# Neural-network predictions for possibly hypothetical materials (not first-principles results)

Task: estimate the ML-r2SCAN result for PbTaO$_4$ (#109).
Answer: heat of formation -2.2 eV atom⁻¹

Task: estimate the ML-r2SCANh result for MgY$_2$O$_4$ (#62).
Answer: heat of formation -3.5 eV atom⁻¹

Q: What does ML-r2SCAN give for BaHfF$_6$ (barium hexafluorohafnate) (#225)?
A: The heat of formation is -3.9 eV atom⁻¹.

Task: estimate the ML-r2SCAN+rVV10 result for LaAl3Bi2 (C2/c).
Answer: heat of formation -0.3 eV atom⁻¹

Q: What does ML-r2SCAN give for La$_2$TaAl$_3$CuGe (#129)?
A: The heat of formation is -0.5 eV atom⁻¹.

Task: estimate the ML-HSE06+D3 result for rhombohedral NaSc(TeO3)2 (#146).
Answer: heat of formation -1.8 eV atom⁻¹

Q: What does ML-r2SCAN give for Ta$_{14}$MoGa (#123)?
A: The heat of formation is 0.0 eV atom⁻¹.

Task: estimate the ML-r2SCAN+rVV10 result for BaNa2Li8Br2Cl10 (Cmcm).
Answer: heat of formation -2.2 eV atom⁻¹

Task: estimate the ML-r2SCAN+rVV10 result for La$_5$Ag$_2$Ge$_6$Se$_{19}$ (#146).
Answer: heat of formation -1.1 eV atom⁻¹

Q: What does ML-r2SCAN give for Ga5Ge8Te21 (P31m)?
A: The heat of formation is -0.2 eV atom⁻¹.

Q: What does ML-r2SCAN give for AgRhAs$_2$O$_7$ (#4)?
A: The heat of formation is -1.1 eV atom⁻¹.

Task: estimate the ML-r2SCANh result for Nb2O2(Se2O5)(SeO3)2 (Pc).
Answer: heat of formation -1.5 eV atom⁻¹